Formula; Functional; Remark; Result
PbTi3O7(100) [P21/m] on a Si2CN4(100) [Aea2] substrate; ML-r2SCAN+rVV10 with HSE06 band edges; -; valence band discontinuity ΔEv (positive if higher in PbTi3O7) -0.02 eV
GaN(0001)A [P63mc] on a Ca2SnO4(101) [Pbam] substrate, coincidence cell 2; ML-r2SCAN+rVV10 with HSE06 band edges; -; valence band discontinuity ΔEv (positive if higher in GaN) 1.09 eV
ZrO2(110) [Fm-3m] on a ZrSiO4(110) [I41/amd] substrate; ML-r2SCAN+rVV10 with HSE06 band edges; -; valence band discontinuity ΔEv (positive if higher in ZrO2) 0.86 eV
F-43m GaSb(110) on R-3m CaCN2(01-12); ML-r2SCAN+rVV10 with HSE06 band edges; -; valence band discontinuity ΔEv (positive if higher in GaSb) 2.17 eV
R-3m Bi2Te2Se(0001) on P3121 AlPO4(0001); ML-r2SCAN+rVV10 with HSE06 band edges; -; valence band discontinuity ΔEv (positive if higher in Bi2Te2Se) 2.92 eV
RbLaS2(10-11) [R-3m] on a Ge(110) [Fd-3m] substrate; ML-r2SCAN+rVV10 with HSE06 band edges; -; valence band discontinuity ΔEv (positive if higher in RbLaS2) -2.32 eV
MoO3(100) [Pnma] on an AgCd2GaS4(100) [Pmn21] substrate; ML-r2SCAN+rVV10 with HSE06 band edges; -; valence band discontinuity ΔEv (positive if higher in MoO3) -2.37 eV
ZrSe3(001) [P21/m] on a Sr3As4(010) [Fdd2] substrate; ML-r2SCAN+rVV10 with HSE06 band edges; -; valence band discontinuity ΔEv (positive if higher in ZrSe3) -0.32 eV
BaTe2(100) [I4/mcm] on a NaCl(100) [Fm-3m] substrate, coincidence cell 2; ML-r2SCAN+rVV10 with HSE06 band edges; -; valence band discontinuity ΔEv (positive if higher in BaTe2) 3.93 eV
Cu2S(100) [P43212] on a ThO2(111) [Fm-3m] substrate; ML-r2SCAN+rVV10 with HSE06 band edges; -; valence band discontinuity ΔEv (positive if higher in Cu2S) 2.16 eV
Ag2SiS3(10-1) [P21/c] on a GaSb(110) [F-43m] substrate; ML-r2SCAN+rVV10 with HSE06 band edges; -; valence band discontinuity ΔEv (positive if higher in Ag2SiS3) -1.48 eV
AlP(110) [F-43m] on a ZnSnF6(01-12) [R-3] substrate; ML-r2SCAN+rVV10 with HSE06 band edges; -; valence band discontinuity ΔEv (positive if higher in AlP) 4.48 eV
GaN(10-10) [P63mc] on a CuInS2(103) [I-42d] substrate; ML-r2SCAN+rVV10 with HSE06 band edges; -; valence band discontinuity ΔEv (positive if higher in GaN) -1.19 eV
BaGeO3(001) [P212121] on a Bi2GeO5(100) [Cmc21] substrate, coincidence cell 2; ML-r2SCAN+rVV10 with HSE06 band edges; -; valence band discontinuity ΔEv (positive if higher in BaGeO3) -0.61 eV
CaGa2As2(20-25) [R-3m] on a ZrS2(0001) [P-3m1] substrate; ML-r2SCAN+rVV10 with HSE06 band edges; -; valence band discontinuity ΔEv (positive if higher in CaGa2As2) 1.90 eV
ZnPtF6(01-12) [R-3] on a BaSnO3(100) [Pm-3m] substrate; ML-r2SCAN+rVV10 with HSE06 band edges; -; valence band discontinuity ΔEv (positive if higher in ZnPtF6) -1.74 eV
MoSe2(0001) [P63/mmc] on a SrMg2As2(10-11) [P-3m1] substrate; ML-r2SCAN+rVV10 with HSE06 band edges; -; valence band discontinuity ΔEv (positive if higher in MoSe2) -0.93 eV
I4/mmm Ba2ZrS4(001) on Pm-3m SrTiO3(110); ML-r2SCAN+rVV10 with HSE06 band edges; -; valence band discontinuity ΔEv (positive if higher in Ba2ZrS4) 1.57 eV
F-43m GaSb(100) on P21/m V2O5(001); ML-r2SCAN+rVV10 with HSE06 band edges; -; valence band discontinuity ΔEv (positive if higher in GaSb) 2.52 eV
MgBr2(0001) [P-3m1] on a LiI(110) [Fm-3m] substrate; ML-r2SCAN+rVV10 with HSE06 band edges; -; valence band discontinuity ΔEv (positive if higher in MgBr2) -1.70 eV
SrTiO3(110) [Pm-3m] on a GaP(100) [F-43m] substrate; ML-r2SCAN+rVV10 with HSE06 band edges; -; valence band discontinuity ΔEv (positive if higher in SrTiO3) -2.78 eV
PbO(100) [Pbcm] on a NaHoS2(0001) [R-3m] substrate; ML-r2SCAN+rVV10 with HSE06 band edges; 4f levels left out; valence band discontinuity ΔEv (positive if higher in PbO) -1.20 eV
AgBr(110) [Fm-3m] on a GaN(100) [F-43m] substrate; ML-r2SCAN+rVV10 with HSE06 band edges; -; valence band discontinuity ΔEv (positive if higher in AgBr) 0.48 eV
IrAs3(100) [Im-3] on a La2O2S(0001) [P-3m1] substrate; ML-r2SCAN+rVV10 with HSE06 band edges; -; valence band discontinuity ΔEv (positive if higher in IrAs3) 2.19 eV